According to ML-r²SCAN, a single Ti ↔ V site swap in CdTiV2O8 [P-3m1, #164] (charge: 0) has a defect formation energy E_form of a closely spaced antisite pair of 1.53 eV. According to ML-r2SCAN+rVV10, KMgSn [P4/nmm, #129] (remark: without LO-TO splitting) has a highest-frequency Γ mode without LO–TO splitting of 247 cm-1. According to ML-HSE06+D3, LiSAF [P-31c, #163] has a formation enthalpy of -3.78 eV/atom. At the ML-r2SCAN+U level, NiAlTaO6 [P42nm, #102] shows a shear modulus μ of 121 GPa. According to ML-r2SCAN+rVV10, monolayer HfS2 on Ti2CCl2 has an unrelaxed separation energy per unit area of 0.24 J m-2. At the ML-r2SCAN+rVV10 and PBEsol+U level, Zn4SnTe5 [I-4, #82] shows an electronic dielectric constant of 11.0. According to ML-r²SCAN, the Cs3ErC2N2Cl3 (1-12) surface [P1, #1] has a surface energy σ of 0.17 J m-2. At the ML-r²SCAN level, the GeSi4Se6 (111) surface [F-43m, #216] shows a surface energy σ of 0.32 J m-2. At the ML-r²SCAN level, CaCuP2O7 [P-1] (remark: without LO-TO splitting) shows a highest-frequency Γ mode without LO–TO splitting of 1188 cm-1. According to ML-r²SCAN, YZn3Ga [I4mm, #107] has a formation enthalpy of -0.44 eV/atom. According to ML-r2SCAN+rVV10, BaCu4S3(010) (Cmcm)/GaSe(0001) (P-6m2) (remark: this method failed a lab check) has an interface separation energy of 0.35 J m-2. At the ML-HSE06 level, K3NaZn2Sn2 [Pm, #6] shows an estimated E_gap of 0.47 eV.